Machine-learning estimates, not calculations

Formula  Space group  Case  Functional  Remark  Result
alpha-aluminum(III) oxide  -  cadmium at the aluminum position paired with lithium at the aluminum position (Cd(Al)–Li(Al))  ML-predicted HSE06  shallow levels aren't counted  (−2/−3) triple acceptor level above the valence band 2.35 eV
rutile tin(IV) oxide  -  gallium at the tin position paired with nickel at the tin position (Ga(Sn)–Ni(Sn))  estimated HSE06  -  E_bind (isolated defects minus complex) for (Ga(Sn)-Ni(Sn))⁻² from Ga(Sn)⁻¹ + Ni(Sn)⁻¹ -0.19 eV
β-gallium sesquioxide  No. 12  migration of the Ba(Ga)–Va(Ga) pair, charge state -4  ML-estimated HSE06  -  migration barrier 2.39 eV
alpha-germanium  -  tin on a lattice site paired with an interstitial manganese atom (Sn(Ge)–Mnᵢ)  surrogate HSE06  -  E_bind (isolated defects minus complex) for EF at midgap 0.11 eV
cubic indium monophosphide  No. 216  lithium at the indium position paired with zinc at the indium position (Li(In)–Zn(In))  ML-estimated HSE06  shallow levels aren't counted  (−2/−3) triple acceptor level above the valence band 0.85 eV
HfO2  Pca21  interstitial Fe next to interstitial O  ML-HSE06  shallow levels aren't counted  (−1/−2) double acceptor level above the valence band 3.96 eV
sinoite (disilicon dinitride oxide)  -  phosphorus at the silicon position paired with sulfur at the oxygen position (P(Si)–S(O))  ML-HSE06  shallow levels aren't counted  (+1/−1) transition level above the valence band 4.26 eV
diamond cubic Si  Fd-3m  N on Si's site next to interstitial Fe  ML-estimated HSE06  -  E_bind (isolated defects minus complex) for EF at midgap 1.15 eV
wurtzite aluminium nitride  -  molybdenum at the aluminum position paired with molybdenum at the aluminum position (Mo(Al)–Mo(Al))  ML-estimated HSE06  -  E_bind (isolated defects minus complex) for (Mo(Al)-Mo(Al))⁺⁴ from Mo(Al)⁺² + Mo(Al)⁺² -1.64 eV
α-quartz silicon(IV) oxide  No. 154  interstitial nitrogen (Nᵢ) diffusion, charge state 0  ML-estimated r²SCAN  -  migration barrier 1.32 eV
β-Si3N4  P63/m  B on Si's site next to Ca on Si's site  estimated HSE06  -  E_bind (isolated defects minus complex) for (B(Si)-Ca(Si))⁺¹ from B(Si)⁰ + Ca(Si)⁺¹ 1.48 eV
monoclinic zirconium(IV) oxide  -  tellurium at the oxygen position paired with titanium at the zirconium position (Te(O)–Ti(Zr))  ML-predicted HSE06  shallow levels aren't counted  (+4/+2) transition level above the valence band 1.26 eV